Properties predicted by machine learning for real and hypothetical materials:

W2Ag (space group P42/mnm), (001) surface / ML-DFT (r2SCAN) / work function 4.09 eV
orthorhombic CoRhSe₅ (space group Cmcm) / ML-DFT (r2SCAN) / formation energy -0.31 eV per atom
Fm-3m SrS(100) on Fm-3m ThO2(111) / ML-r²SCAN+rVV10 (remark: this method failed a lab check) / work of separation 0.59 J/m²
orthorhombic Ca₂YVN₄ (space group Pmn2₁) / ML-DFT (r2SCAN) / electronic permittivity 5.69
MgGa2Bi2O7 (space group R32) / ML-G0W0 with spin-orbit coupling / estimated band gap 4.77 eV
amorphous manganese-tantalum (74 at.% Mn and 26 at.% Ta) / ML-DFT (r2SCAN) (remark: a learned potential made the glass) / formation energy 0.22 eV/atom
tetragonal Sr₄CdAgPt (space group I4/mmm) / ML-DFT (r2SCAN) / plasma frequency 3.53 eV
film of ScAg on Ge(111) / ML-DFT (r2SCAN) / interface energy -0.83 J/m²
film of ScRh on c-BN(001) / ML-r²SCAN with HSE06 band edges (remark: this method failed a lab check) / electron barrier 3.30 eV
Si₀.₅₃₁₂₅Ge₀.₃₄₃₇₅Sn₀.₁₂₅/Si₁₋ₓSnₓ (x = 0.09375) heterojunction, pseudomorphic on Si₀.₃₇₅Ge₀.₆₂₅(001) / ML-HSE06 with spin–orbit coupling (remark: this method failed a lab check) / electron barrier from the first layer into the second -0.28 eV
InGaO₃(10-12)/MoSe₂(0001) heterostructure / ML-r²SCAN+rVV10 with HSE06 band edges / valence offset (film less substrate) -3.03 eV
Lu₃Pt on an a-Al₂O₃ substrate / ML-DFT (r2SCAN) (remark: a learned potential made the glass) / unrelaxed work of separation 3.65 J/m²